compound, symmetry, case, functional, remark, result
Li2CuP2O7, "P-42_1m, No. 113", -, ML-r2SCAN+U, -, predicted energy gap 2.24 eV
Ba0.5Sr0.5ZrO3/CaZrO3 on PrScO3(001), -, -, an ML model of a dielectric-dependent hybrid+SOC, this method failed a lab check, conduction band offset Ec(CaZrO3) − Ec(Ba0.5Sr0.5ZrO3) 0.59 eV
In0.25Al0.75As0.4375P0.5625/In0.25Ga0.75As0.9375Sb0.0625 on GaAs(001), -, -, ML-HSE06+SOC, this method failed a lab check, valence band offset Ev(In0.25Al0.75As0.4375P0.5625) − Ev(In0.25Ga0.75As0.9375Sb0.0625) -0.87 eV
"In0.1875Al0.8125As0.625P0.375/AlAs, pseudomorphic on GaAs(001)", -, -, ML-HSE06+SOC, this method failed a lab check, conduction band offset Ec(AlAs) − Ec(In0.1875Al0.8125As0.625P0.375) 0.01 eV
CsKZrO3, "Cmcm, No. 63", -, ML-DFT (r2SCAN), -, mh* 2.91 m₀
CaCuAgIn, "F-43m, No. 216", -, ML-DFT (r2SCAN), -, predicted energy gap 0.00 eV
Ca4C5, "Pbam, No. 55", "diffusion of interstitial calcium, path: the easiest", ML-r2SCAN on a learned potential's paths, -, E_mig 0.49 eV
ZrTa3Al9GeB3, "P1, No. 1", -, ML-DFT (r2SCAN), -, E_f -0.34 eV/atom
Li6H5FN2O2, P1, -, ML-hybrid DFT (HSE06), -, predicted energy gap 5.08 eV
ordered In0.5Al0.5As, "P-4m2, No. 115", point defect Pt_In, ML-hybrid DFT (HSE06), further charges may be stable, charge-state transition level (0/+1) referenced to the VBM 0.25 eV
tetragonal CuAlSe2(101)/hexagonal ZnS(0001)A [4H polytype] stack, -, -, ML-r2SCAN+rVV10 with HSE06 band edges, -, valence band offset Ev(CuAlSe2) − Ev(ZnS) 1.07 eV
a-Hf25.5Zr4.4Al4.1O66, -, -, ML-r2SCAN+rVV10, a learned potential made the glass, Young's modulus 151 GPa